MnGaAlTe3Se (Pmn21), neutral Ga vacancy, Ga-rich | ML-r2SCAN+rVV10 | defect formation energy: 2.55 eV
YNiAs (P6_3/mmc), neutral As vacancy (V_{As}), As-rich | ML-r2SCAN | defect formation energy: 4.69 eV
LaIn7As8S8 (P-3m1), neutral S vacancy (V_{S}), S-rich | ML-r2SCAN | defect formation energy: 2.59 eV
Ti2FeNiSb2 (P2/m), neutral Fe vacancy, Fe-rich | ML-r2SCAN+rVV10 | defect formation energy: 1.07 eV
GaSbTe4 (C2/m), neutral Te vacancy (V_{Te}), Te-rich | ML-r2SCAN+rVV10 | defect formation energy: 0.42 eV
Zr4SiS5 (C2/m), neutral Si vacancy, Si-rich | ML-r2SCAN | defect formation energy: 2.63 eV
Ag2LaSbSe4 (I-4m2), neutral La vacancy, La-rich | ML-r2SCAN+rVV10 | defect formation energy: 6.21 eV
Ca3ZnCuO6 (C2/c), neutral Ca vacancy (V_{Ca}), Ca-rich | ML-r2SCAN+U | defect formation energy: 8.65 eV
Y8SeTe4S3 (R-3m), neutral Se vacancy, Se-rich | ML-r2SCAN+rVV10 | defect formation energy: 4.72 eV
Sr5TeSe4 (I4/m), neutral Te vacancy (V_{Te}), Te-rich | ML-r2SCAN+rVV10 | defect formation energy: 4.79 eV
La2O2Te (I4/mmm), neutral O vacancy, O-rich | ML-r2SCAN | defect formation energy: 6.94 eV
BaZrWO6 (P-31c), neutral O vacancy (V_{O}), O-rich | ML-r2SCANh | defect formation energy: 5.72 eV
Ti4InC3 (P6_3/mmc), neutral C vacancy (V_{C}), C-rich | ML-r2SCAN | defect formation energy: 2.34 eV
Ti4AlB3 (P63/mmc), neutral Al vacancy, Al-rich | ML-r2SCAN | defect formation energy: 2.91 eV
Bi2Si3O9 (P6_3/m), neutral Si vacancy (V_{Si}), Si-rich | ML-r2SCAN | defect formation energy: 13.01 eV
LaGa2 (Cmcm), neutral Ga vacancy (V_{Ga}), Ga-rich | ML-r2SCAN | defect formation energy: 1.59 eV
CaGaMo4IrO11 (P4/mmm), neutral O vacancy (V_{O}), O-rich | ML-r2SCAN | defect formation energy: 4.32 eV
BaPbF4 (P4/mmm), neutral F vacancy (V_{F}), F-rich | ML-r2SCAN | defect formation energy: 5.67 eV
Sc2WO6 (P4_2/mnm), neutral O vacancy (V_{O}), O-rich | ML-r2SCAN | defect formation energy: 6.05 eV
CoHf6N4 (Cmcm), neutral N vacancy, N-rich | ML-r2SCAN | defect formation energy: 3.69 eV
CsRb2Tl3Cl6 (C2/m), neutral Cl vacancy (V_{Cl}), Cl-rich | ML-r2SCAN+rVV10 | defect formation energy: 4.03 eV
Ca2Mg3NiO6 (Cmmm), neutral O vacancy, O-rich | ML-r2SCAN | defect formation energy: 6.09 eV
Hf4Al3 (P6/mmm), neutral Al vacancy (V_{Al}), Al-rich | ML-r2SCAN | defect formation energy: 3.03 eV
Sc8Ag3Pd3RhAu2 (R3m), neutral Rh vacancy, Rh-rich | ML-r2SCAN | defect formation energy: 2.48 eV